README: all listed values are machine-learned estimates of what the stated method would give and should not be cited as calculations or measurements. Some random noise has been added.

Within ML-r2SCAN, the segregation energy per dopant atom for amorphous AlO1.29N0.14 on Si(001) with an extra Cl atom between lattice sites at the interface (remark: an idealized interface; a learned potential made the glass) comes to -2.7 eV.
System: the HfW2/Si(110) heterointerface hosting the In-on-Si substitution (remark: an idealized interface); functional: ML-r2SCAN; dopant segregation energy: about -1.01 eV.
Method: ML-HSE06; property: binding energy (neutral pair relative to its separate neutral parts, positive if bound); structure: the nearest-neighbour pair of N occupying one Ge site and one Cr atom in an interstitial position in Ge (Fd-3m); value: 3.2 eV.
The ML-HSE06 prediction for the binding energy (drop in energy from two distant neutral defects to one neutral pair) of one Nb atom in an interstitial position with an interstitial Pd atom as its nearest neighbour in zinc-blende ZnS is 1.7 eV.
Within ML-r2SCAN+rVV10, the work of separation (relaxed, with the impurity staying on whichever surface gives the lower energy) for Pb(111) on NaCl(001) (rock salt structure) with Cl at 1/4 monolayer coverage between them (remark: this method failed a lab check: a work of adhesion's change between two substrates) comes to 0.4 J/m2.
